Machine-learning estimates, not calculations

According to estimated r2SCAN+rVV10, a film of YPt$_{2}$ (110) on TiSe$_{2}$ (0001) has an interfacial work of separation of 1.38 J/m2.
At the estimated r2SCAN+rVV10 level, a film of Ir (100) on BaSrTi$_{2}$O$_{6}$ (100) [perovskite (110)] (remark: this method failed a lab check: work of separation) shows an interfacial work of separation of 1.7 J/m2.